Estimated by a model fitted to DFT

1. monoclinic HfO2, H interstitial in the first coordination shell of Cu on the Hf sublattice: ML-HSE06 pair binding energy (Cu_Hf(-3) + H_i(+1) → Cu_Hf–H_i(-2)) 1.71 eV
2. α-GaN, Ca substituting for Ga with a single Y atom replacing Ga as its nearest neighbour: ML-predicted HSE06 (remark: shallow levels aren't counted) ε(+1/0) above the valence band maximum 0.11 eV
3. 4H-SiC, N at an interstitial site as a nearest neighbour of Sc substituting for Si: surrogate HSE06 (remark: shallow levels aren't counted) (-1/-2) level measured from the valence band maximum 2.47 eV
4. Si [Fd-3m], Cr_int, q = +1, diamond-cubic: ML-r2SCAN migration energy 0.79 eV
5. corundum (Al2O3), complex of a single Cl interstitial and Ta substituting for Al at nearest-neighbour separation: estimated HSE06 reaction energy gain for Ta_Al(+2) + Cl_i(0) → Ta_Al–Cl_i(+2) 0.59 eV
6. BAs, vacancy-assisted Hf on B sites (with V_B) in the +2 charge state, zinc-blende: surrogate r2SCAN migration energy 3.79 eV
7. zinc-blende GaAs, Ga in place of one As atom paired with Na in place of one Ga atom: ML-estimated HSE06 binding energy of the pair in charge state +2 1.58 eV
8. β-Si3N4, Li_Si-O_N pair: estimated HSE06 (remark: shallow levels aren't counted) +1/0 level, VBM-referenced 0.31 eV
9. w-AlN, Mn substituting for Al with a single Lu atom replacing Al as its nearest neighbour: ML-estimated HSE06 binding energy of the complex formed via Lu_Al(0) + Mn_Al(-1) → Lu_Al–Mn_Al(-1) 0.08 eV
10. beta-Ga2O3, C_Ga-Si_Ga complex: ML-predicted HSE06 neutral binding energy 0.33 eV
11. zircon-type HfSiO4, complex of Ba replacing a Si atom and a Zr atom occupying a Hf site: estimated HSE06 pair binding energy (Ba_Si(+2) + Zr_Hf(0) → Ba_Si–Zr_Hf(+2)) 0.28 eV
12. α-quartz SiO2 [P3221], nearest-neighbour configuration of the H interstitial and one Na atom in place of a host Si atom: surrogate HSE06 (remark: shallow levels aren't counted) transition level above valence band (0/-1) 2.4 eV
13. h-BN, germanium substituting for boron paired with silicon at a boron site: surrogate HSE06 (remark: shallow levels aren't counted) transition level below conduction band (0/-1) 1.17 eV
14. In2O3 [Ia-3], diffusing H interstitials with charge +1, bixbyite: surrogate r2SCAN migration barrier 0.87 eV
15. anatase TiO2 [I41/amd], B_Ti-Nb_Ti pair: ML-estimated HSE06 binding energy (positive if they attract) (Fermi level at the host's own trapped hole's level) 0.14 eV
16. monoclinic ZrO2, Al substituting for Zr and In substituting for Zr on neighbouring sites: ML-predicted HSE06 binding energy with pair and constituents neutral 1.53 eV
17. α-quartz GeO2 [P3121], P_Ge-Sc_Ge complex: ML-HSE06 (remark: shallow levels aren't counted) ε(+2/+1) referenced to the valence band edge 0.31 eV
18. LiTaO3, interstitial S atoms in charge state +2, rhombohedral: ML-estimated r2SCAN rate-limiting migration barrier 1.31 eV
19. fluorite CaF2, nearest-neighbour pair of Cu at an interstitial site and W on the Ca sublattice: estimated HSE06 complex binding energy with E_F at the conduction band's bottom 1.02 eV
20. Ge, -1 state of Au_Ge with a neighbouring V_Ge, diamond-cubic: ML-r2SCAN long-range migration barrier 1.07 eV